Surrogate-model predictions

[ML-predicted r²SCAN+rVV10] P63/mmc Dy(10-11) on Pmmn Cu3Sn(021): work of interfacial separation = 2.58 J m-2
[ML-predicted r²SCAN+rVV10] CaF2-type NiSi2(111) covered by hexagonal Zr(0001): work of interfacial separation = 3.66 J m-2
[ML-predicted r²SCAN+rVV10] rhombohedral KTbS2(10-11) covered by trigonal BaMg2As2(0001): work of interfacial separation = 0.55 J m-2
[ML-predicted r²SCAN+rVV10] orthorhombic Sr3Sn2O7(100) covered by NaCl-type KH(110): work of interfacial separation = 0.68 J m-2
[ML-predicted r²SCAN+rVV10] Fd-3m NdPt2(110) on P-62m NaO(10-10) (remark: this method failed a lab check: work of separation): work of interfacial separation = 2 J m-2
[ML-predicted r²SCAN+rVV10] P63/mmc Dy(10-11) on Im-3m Na(110): work of interfacial separation = 0.95 J m-2
[ML-predicted r²SCAN+rVV10] A15 W(111) covered by cubic Nb3Ge(111): work of interfacial separation = 6.16 J m-2
[ML-predicted r²SCAN+rVV10] orthorhombic BaZnOS(010) covered by trigonal Tm2O2S(0001): work of interfacial separation = 0.56 J m-2